Note: every value here is a machine-learned estimate of the named method's result; none was calculated or measured. Some random noise has been added.

The ML-HSE06 data give the defect-defect binding energy for a single Al adatom adjacent to an adsorbed Pt atom in monolayer MoSe2 (remark: all defects neutral) as about 1.63 eV.
At the ML-HSE06 level, the pair binding strength (energy by which the neutral pair lies below its separate neutral constituents) for Ga2O3 containing S at an interstitial site and a single Sc atom replacing Ga as nearest neighbours is 0.8 eV.
If you need the neutral-pair binding energy for a defect pair in Cu2O with one Mo atom in an interstitial position next to the Ga_Cu substitutional defect, ML-HSE06 gives 2.0 eV.
The binding energy obtained with ML-HSE06 for the O_i defect immediately neighbouring a single Ta atom replacing Sr in tetragonal SrTiO3 (remark: all defects neutral) is 5.4 eV.
